Machine-learning estimates, not calculations

1. silicon carbide in P63mc, #186, diffusion of the La_Si-Va_Si complex, 4H, triply positive: ML-estimated DFT-HSE06 migration barrier 5.43 eV
2. gallium(III) oxide in C2/m, #12, diffusion of interstitial Pd, β-phase, singly positive: surrogate DFT-HSE06 migration barrier 0.26 eV
3. yttria in Ia-3, #206, diffusion of interstitial P, bixbyite, singly negative: ML-DFT-r2SCAN migration barrier 1.31 eV
4. zirconium dioxide in P21/c, #14, diffusion of interstitial Nb, monoclinic, doubly positive: ML-estimated DFT-r2SCAN migration barrier 2.57 eV
5. scandia in Ia-3, #206, diffusion of interstitial Ni, bixbyite, singly positive: surrogate DFT-HSE06 migration barrier 1.21 eV
6. lithium tantalate in R3c, #161, diffusion of interstitial Sb, rhombohedral, triply positive: ML-DFT-HSE06 migration barrier 1.81 eV
7. stannous oxide in P4/nmm, #129, diffusion of the S_O-Va_O complex, tetragonal, net charge 0: ML-predicted DFT-r2SCAN migration barrier 2 eV
8. calcium fluoride in Fm-3m, #225, diffusion of interstitial Re, fluorite-type, doubly positive: ML-estimated DFT-r2SCAN migration barrier 2.41 eV